Machine-learning estimates, not calculations

[estimated r2SCAN+rVV10] Nb4N5 (001)/Rb2TeCl6 (100) (remark: this method failed a lab check: work of separation): work of separation (WoS) = 0.51 J/m²
[estimated r2SCAN+rVV10] Li2AgSb (110)/Ga2AsP (100) [zincblende (110)]: work of separation (WoS) = 0.86 J/m²
[estimated r2SCAN+rVV10] I41md NbP(103) on Cmcm Nb2B3(010): work of separation (WoS) = 4.25 J/m²
[estimated r2SCAN+rVV10] Mo3Ge (110)/Nb5Se4 (100): work of separation (WoS) = 2.55 J/m²